Surrogate-model predictions

According to ML-estimated HSE06 hybrid DFT, Al on C's site next to Cl on C's site in 4H-SiC (space group P63mc) has an association energy (neutral pair from neutral constituents, isolated defects minus complex) of 2.04 eV.

According to ML-HSE06 hybrid DFT, a complex of an As-on-Ce substitution and a Zn-on-Ce substitution in cubic CeO₂ has an association energy (As_Ce¹⁻ + Zn_Ce²⁻ -> (As_Ce-Zn_Ce)³⁻, isolated defects minus complex) of 0.29 eV.

According to ML-predicted HSE06 hybrid DFT, a complex of a C-on-O substitution and an In-on-Ti substitution in rutile TiO₂ (space group P4₂/mnm, no. 136) has an association energy (C_O²⁻ + In_Ti¹⁻ -> (C_O-In_Ti)³⁻, isolated defects minus complex) of -0.17 eV.

According to estimated HSE06 hybrid DFT, a complex of a C-on-Hf substitution and a Mo-on-Hf substitution in monoclinic HfO₂ (space group P2₁/c, no. 14) has an association energy (C_Hf⁰ + Mo_Hf⁰ -> (C_Hf-Mo_Hf)⁰, isolated defects minus complex) of 0.46 eV.

At the ML-estimated HSE06 hybrid DFT level, a complex of a substitutional Te atom and an interstitial Co atom in Si shows an association energy (Te_Si⁰ + Coᵢ¹⁺ -> (Te_Si-Coᵢ)¹⁺, isolated defects minus complex) of 0.45 eV.

According to ML-estimated HSE06 hybrid DFT, a complex of a Ba-on-Si substitution and an O-on-N substitution in beta-Si₃N₄ (space group P6₃/m, no. 176) has an association energy (neutral pair from neutral constituents, isolated defects minus complex) of 4.92 eV.

At the ML-HSE06 hybrid DFT level, a complex of an In-on-Ga substitution and a Na-on-Ga substitution in GaN shows an association energy (In_Ga⁰ + Na_Ga⁰ -> (In_Ga-Na_Ga)⁰, isolated defects minus complex) of 0.04 eV.

At the estimated HSE06 hybrid DFT level, a complex of a Ga-on-Ge substitution and a Sn-on-Ge substitution in argutite (GeO₂) shows an association energy (Ga_Ge⁰ + Sn_Ge⁰ -> (Ga_Ge-Sn_Ge)⁰, isolated defects minus complex) of 0.02 eV.

According to surrogate HSE06 hybrid DFT, a complex of a Cu-on-Zn substitution and a Re-on-Zn substitution in ZnO has an association energy (n-type limit, E_F = E_c, isolated defects minus complex) of 0.63 eV.

At the surrogate HSE06 hybrid DFT level, a complex of a La-on-Al substitution and a Re-on-Al substitution in α-Al₂O₃ (space group R3̄c, no. 167) shows an association energy (neutral pair from neutral constituents, isolated defects minus complex) of 0.33 eV.

According to estimated HSE06 hybrid DFT, a complex of a P-on-B substitution and a W-on-B substitution in h-BN has an association energy (P_B²⁺ + W_B²⁺ -> (P_B-W_B)⁴⁺, isolated defects minus complex) of -2.56 eV.

At the ML-HSE06 hybrid DFT level, Ba on Ga's site next to interstitial Cr in β-Ga2O3 (space group C2/m) shows an association energy (Ba_Ga¹⁻ + Crᵢ³⁺ -> (Ba_Ga-Crᵢ)²⁺, isolated defects minus complex) of 1.53 eV.

At the surrogate HSE06 hybrid DFT level, a complex of a Mg-on-Zn substitution and a Mg-on-Zn substitution in ZnSe shows an association energy (E_F = E_v + E_g/2, isolated defects minus complex) of 0.06 eV.

At the ML-HSE06 hybrid DFT level, Be on Zn's site next to Ca on Zn's site in zinc-blende ZnS (space group F-43m) shows an association energy (Be_Zn⁰ + Ca_Zn⁰ -> (Be_Zn-Ca_Zn)⁰, isolated defects minus complex) of 0.19 eV.

According to ML-predicted HSE06 hybrid DFT, a complex of a C-on-O substitution and an interstitial Fe atom in α-quartz SiO₂ has an association energy (C_O¹⁺ + Feᵢ¹⁺ -> (C_O-Feᵢ)²⁺, isolated defects minus complex) of 1.64 eV.

At the estimated HSE06 hybrid DFT level, a complex of a Mg-on-Sn substitution and a N-on-O substitution in tetragonal rutile SnO₂ shows an association energy (Mg_Sn⁰ + N_O⁰ -> (Mg_Sn-N_O)⁰, isolated defects minus complex) of 1.71 eV.